Estimates, from a fitted model

For W0.8Au0.2: ML-estimated Young's modulus ≈ 314 GPa
For Mn0.7Zn0.3GeN2: ML-estimated band gap ≈ 2.6 eV
For BaNd2O4: ML-estimated band gap ≈ 4.9 eV
For Nd2Zn5Si: ML-estimated Debye characteristic temperature ≈ 340 K